Rough figures, taken from calculations and perturbed at random

{"formula": "MgO", "sg": "Fm-3m", "case": "B_Mg-Ga_Mg complex", "xc": "approximate HSE06", "remark": "B_Mg–Ga_Mg(-2) has rearranged away from the named sites", "transition level below conduction band (0/-2) [eV]": 1.13}
{"formula": "4H-SiC", "case": "Si vacancy paired with a vacant Si site at nearest-neighbour distance", "xc": "approximate HSE06", "remark": "v_Si–v_Si(-4) can rearrange into a lower defect; v_Si–v_Si(-4) may not be converged; v_Si(-4) may not be converged; v_Si can rearrange into a lower defect", "binding energy evaluated at the conduction band's bottom [eV]": -1.74}
{"formula": "monoclinic HfO2", "sg": "P21/c", "case": "Sc on Hf's site next to Ta on Hf's site", "xc": "approximate HSE06", "charge-conserving binding energy for Sc_Hf(-1) + Ta_Hf(+1) → Sc_Hf–Ta_Hf(0) [eV]": 0.13}
{"formula": "HfZrO4", "sg": "Pc", "case": "La on Hf's site next to a vacancy of O, an ordered alloy", "xc": "approximate HSE06", "E_B (neutral) [eV]": 4.03}
{"formula": "α-quartz SiO2", "case": "N on the O sublattice paired with the B_Si substitutional defect at nearest-neighbour distance", "xc": "approximate HSE06", "remark": "B_Si–N_O(+2) has rearranged away from the named sites; the host may rearrange around B_Si–N_O(+2)", "pair binding energy (B_Si(+1) + N_O(+1) → B_Si–N_O(+2)) [eV]": 2.77}
{"formula": "wurtzite GaN", "sg": "P63mc", "case": "complex of F at a N site and substitutional Ge on the Ga sublattice", "xc": "approximate HSE06", "binding energy, neutral complex from neutral partners [eV]": 1.1}
{"formula": "monoclinic ZrO2", "sg": "P21/c", "case": "nearest-neighbor pair of Y on the Zr site and a Ti_Zr substitution", "xc": "approximate HSE06", "binding energy for Ti_Zr(-1) + Y_Zr(-1) → Ti_Zr–Y_Zr(-2) [eV]": -0.42}
{"formula": "beta-Ga2O3", "sg": "C2/m", "case": "Fe on the Ga site next to substitutional Zr on the Ga sublattice", "xc": "approximate HSE06", "binding energy of the neutral pair [eV]": 0.91}